Im-3m W(110) on I41/amd ThCl4(101) by ML-r²SCAN+rVV10 with HSE06 band edges (remark: this method failed a lab check) → electron injection barrier 1.24 eV
tetragonal MgIn14Fe2Co2Cu (I4/mmm) by ML-r²SCAN → elastic shear modulus 32.7 GPa
rhombohedral H2Si2O3 (R-3m), O_Si + Si_O antisite pair, charge: 0 by ML-r²SCAN → swap energy ΔE_swap for two nearby atoms 10.89 eV
triclinic C24H38N2O4 (P-1) by ML-r²SCAN → average LTC at 300 K excluding isotope scattering, from r2SCAN Boltzmann transport calculations 1.55 W/(m K)